Task: estimate the ML-HSE06 + SOC result for the junction between In0.5625Ga0.4375As0.6875Sb0.3125 and Al0.75Ga0.25As0.5625Sb0.4375, (001) orientation, at the in-plane lattice constant of AlP (remark: this method failed a lab check).
Answer: ΔEc (second layer relative to the first layer) 0.23 eV

Task: estimate the ML-HSE06 + SOC result for the junction between InAs and Al0.875In0.125Sb, (001) orientation, at the in-plane lattice constant of GaSb (remark: this method failed a lab check).
Answer: ΔEc (second layer relative to the first layer) 1.40 eV